Machine-learning estimates, not calculations

| crystal | method | remark | work per unit area to separate the interface into two free surfaces [J/m^2] |
|---|---|---|---|
| film of BeSiN2(010) on Ge(110) | ML-predicted r2SCAN+rVV10 | - | 1.1 |
| Fm-3m Yb(110) on Fm-3m TiN(100) | ML-predicted r2SCAN+rVV10 | - | 1.3 |
| film of SmRh(110) on PrMg(111) | ML-predicted r2SCAN+rVV10 | - | 2.3 |
| Fd-3m LaRu2(100) on Pnma LaGaO3(100) | ML-predicted r2SCAN+rVV10 | this method failed a lab check: work of separation | 1.8 |